Estimates, from a fitted model

For each compound: ML-estimated band gap energy [eV]; ML-estimated melting point [K]; ML-estimated thermal conductivity [W/(m K)]; ML-estimated enthalpy of formation from the elements [eV/atom]; ML-estimated highest phonon frequency [cm⁻¹]
Er2 Ge1 Li2 S6, 3.02 1361 1.36 -1.6 438
Ag2 Bi1 K1 S3, 1.55 938 0.365 -0.51 313
Dy₂.₄Er₀.₆GaFeS₇, 1.42 1565 1.17 -1.7 402
Ba2ScVO6, 2.54 2189 3.85 -3.3 786
Zn₀.₇Cd₀.₃O, 2.67 1830 12.3 -1.6 565
K5 Na3 O14 S5, 6.20 858 1.62 -1.9 1034
C₀.₇₁B₀.₂₉, 1.75 1819 59 0.11 1784
AgBi₀.₈Al₀.₂Se₂ (Fm3̄m, no. 225), 0.56 1015 0.354 -0.35 258
Tl₃AsS₁.₅O₁.₅, 1.74 663 0.54 -0.67 644
Tb0.96La0.04H3, 2.43 1367 4.65 -0.62 1562
InN₀.₈C₀.₂, 0.84 1437 24.3 -0.02 757
C₁₈H₁₄N₂Mn₂O₂ (P2₁/c, no. 14), 1.99 599 2.98 -0.13 3074
Li₀.₂₄Rb₀.₇₆I, 5.42 796 0.81 -1.6 160
Sm₀.₀₆Gd₁.₉₄TiCuO₆, 1.93 2036 2.13 -3.1 709
Ag₀.₀₅Li₁.₉₅TiBr₆, 1.84 624 0.79 -1.5 336
I1 In1 Sb2 Te4, 0.75 819 0.52 -0.23 160